Crystal & Method & Remark & low-frequency dielectric constant \\
\hline
a-In$_{18.6}$Sn$_{10.6}$Zr$_{7.3}$O$_{63.6}$ & ML-DFT-r2SCAN & a learned potential made the glass & 17.0 \\
a-LaH (atomic ratio La:H = 81:19, ρ = 1.836 g/cm³) & ML-DFT-r2SCAN & a learned potential made the glass & 16.9 \\
a-GePSeS (atomic ratio Ge:P:Se:S = 19:7:41:33) & ML-DFT-r2SCAN & a learned potential made the glass & 6.85 \\
a-InGaGeS (atomic ratio In:Ga:Ge:S = 28:11:44:17) & ML-DFT-r2SCAN & a learned potential made the glass & 25.6 \\
a-GeAsSe (atomic ratio Ge:As:Se = 21:8:71) & ML-DFT-r2SCAN & a learned potential made the glass & 8.1 \\
a-Si$_{31}$Zr$_{7.3}$O$_{32.1}$N$_{29.6}$ & ML-DFT-r2SCAN & a learned potential made the glass & 8.9 \\
a-B$_{21.7}$Nb$_{10.3}$W$_{2.4}$O$_{65.6}$ & ML-DFT-r2SCAN & a learned potential made the glass & 8.6 \\
a-Si$_{35.2}$Hf$_{1.9}$O$_{40.9}$N$_{22}$ & ML-DFT-r2SCAN & a learned potential made the glass & 5.87 \\
a-Zn$_{27.7}$Hf$_{12.8}$Si$_{2.1}$O$_{57.4}$ & ML-DFT-r2SCAN & a learned potential made the glass & 14.9 \\
a-Al$_{34.8}$Si$_{4.3}$O$_{60.9}$ & ML-DFT-r2SCAN & a learned potential made the glass & 8.1 \\
amorphous Zr67Nb22Bi11 oxide & ML-DFT-r2SCAN & a learned potential made the glass & 24.6 \\
a-Sn$_{16.8}$Zn$_{8.2}$B$_{7.9}$Ge$_{4.5}$O$_{62.6}$ & ML-DFT-r2SCAN & a learned potential made the glass & 11.8 \\
a-Al$_{30.4}$In$_{7.6}$B$_2$O$_{60}$ & ML-DFT-r2SCAN & a learned potential made the glass & 9.7 \\
a-AsPSeS (atomic ratio As:P:Se:S = 13:8:42:37) & ML-DFT-r2SCAN & a learned potential made the glass & 7.9 \\
a-AlTeSe (atomic ratio Al:Te:Se = 16:35:49) & ML-DFT-r2SCAN & a learned potential made the glass & 19.5 \\
a-GeAsS (atomic ratio Ge:As:S = 57:30:13) & ML-DFT-r2SCAN & a learned potential made the glass & 22.1 \\